Estimated by a model fitted to DFT

{"formula": "AlAsO4(10-12) with a TiAl(101) overlayer", "xc": "ML-r2SCAN+rVV10", "remark": "this method failed a lab check: work of separation", "W_sep [J/m^2]": 2.9}
{"formula": "HfSi(110) with a ZrN(100) overlayer", "xc": "ML-r2SCAN+rVV10", "W_sep [J/m^2]": 1.9}
{"formula": "InAs(110) with a RbDyO2(10-14) overlayer", "xc": "ML-r2SCAN+rVV10", "W_sep [J/m^2]": 0.5}
{"formula": "P213 CoSi(111) on Pm-3n Cr3Si(100)", "xc": "ML-r2SCAN+rVV10", "W_sep [J/m^2]": 4.4}
{"formula": "P-6m2 WC(10-11) on P-3m1 CaI2(0001)", "xc": "ML-r2SCAN+rVV10", "remark": "this method failed a lab check: work of separation", "W_sep [J/m^2]": 0.4}
{"formula": "RuTe2(100) with a ScAl3(100) overlayer", "xc": "ML-r2SCAN+rVV10", "remark": "this method failed a lab check: work of separation", "W_sep [J/m^2]": 1.5}
{"formula": "CaF2(111) with a SrZnF4(112) overlayer", "xc": "ML-r2SCAN+rVV10", "W_sep [J/m^2]": 1.1}
{"formula": "Pt2Si(101) with a Hf3Si2(110) overlayer", "xc": "ML-r2SCAN+rVV10", "W_sep [J/m^2]": 4.2}
{"formula": "I4/mmm Pt2Si(101) on Pm-3m TiRe(110)", "xc": "ML-r2SCAN+rVV10", "W_sep [J/m^2]": 4.1}
{"formula": "R-3 Mo3Te4(01-12) on I23 Bi12GeO20(110)", "xc": "ML-r2SCAN+rVV10", "remark": "this method failed a lab check: work of separation", "W_sep [J/m^2]": 0.3}
{"formula": "Pd3Te2(010) with an YZn(110) overlayer", "xc": "ML-r2SCAN+rVV10", "W_sep [J/m^2]": 2.8}
{"formula": "Ba2ZrS4(101) with a Be(10-10) overlayer", "xc": "ML-r2SCAN+rVV10", "remark": "this method failed a lab check: work of separation", "W_sep [J/m^2]": 0.9}
{"formula": "P-3m1 CaMg2N2(0001) on P-3m1 MgO2H2(0001)", "xc": "ML-r2SCAN+rVV10", "W_sep [J/m^2]": 1}
{"formula": "CuMnAs(001) with a ZrAl3(001) overlayer", "xc": "ML-r2SCAN+rVV10", "W_sep [J/m^2]": 3.1}
{"formula": "Sn(100) with a TiAl3(101) overlayer", "xc": "ML-r2SCAN+rVV10", "W_sep [J/m^2]": 2.1}
{"formula": "Fm-3m LaS(100) on C2/m In2Si2O7(010)", "xc": "ML-r2SCAN+rVV10", "remark": "this method failed a lab check: work of separation", "W_sep [J/m^2]": 2.4}